Machine-learning estimates, not calculations

TlCl(110)/cubic CuI(110) stack; ML-predicted r2SCAN+rVV10; work of separation per unit area 0.29 J m⁻²
K<sub>3</sub>OI(100)/PbSe(111) stack; ML-predicted r2SCAN+rVV10; work of separation per unit area 0.98 J m⁻²
Pm-3m CoGa(110) on C2/m Ga2O3(100); ML-predicted r2SCAN+rVV10 (remark: this method failed a lab check: work of separation); work of separation per unit area 0.65 J m⁻²
Pm-3m SrTiO3(100) on Fm-3m SrF2(110); ML-predicted r2SCAN+rVV10; work of separation per unit area 1.32 J m⁻²
PtAl(110)/NbP(103) stack; ML-predicted r2SCAN+rVV10; work of separation per unit area 2.51 J m⁻²
Y<sub>2</sub>O<sub>3</sub>(110)/Sr<sub>3</sub>BiN(110) stack; ML-predicted r2SCAN+rVV10; work of separation per unit area 1.04 J m⁻²
NbC(100)/Na(110) stack; ML-predicted r2SCAN+rVV10; work of separation per unit area 1.01 J m⁻²
TiAl<sub>3</sub>(001)/SrRuO<sub>3</sub>(010) stack; ML-predicted r2SCAN+rVV10; work of separation per unit area 5.04 J m⁻²
Pm-3m FeRh(100) on Fd-3m ZnRh2O4(100); ML-predicted r2SCAN+rVV10 (remark: this method failed a lab check: work of separation); work of separation per unit area 4.61 J m⁻²
Fd-3m ZnGa2O4(110) on Fm-3m HfO2(110); ML-predicted r2SCAN+rVV10; work of separation per unit area 1.99 J m⁻²
Au(111)/CuCl(111)A stack; ML-predicted r2SCAN+rVV10 (remark: this method failed a lab check: work of separation); work of separation per unit area 0.56 J m⁻²
Ga(111)/W<sub>2</sub>C(111) stack; ML-predicted r2SCAN+rVV10; work of separation per unit area 3.56 J m⁻²